These calculated values have been blurred a little, so none is exact

hexagonal GaN, Sn–P defect pair (SnGa–PN) by approximate HSE06 => binding energy (positive if they attract) (Fermi level at the valence band's top) -0.47 eV
baddeleyite-type HfO2, Y–Ti defect pair (YHf–TiHf) by approximate HSE06 => binding energy (positive if they attract) (Ti_Hf(-2) + Y_Hf(-1) → Ti_Hf–Y_Hf(-3)) -0.29 eV
3C-SiC (F-43m, #216), P–O defect pair (PSi–OC) by approximate HSE06 => binding energy (positive if they attract) (Fermi level at mid-gap) -0.47 eV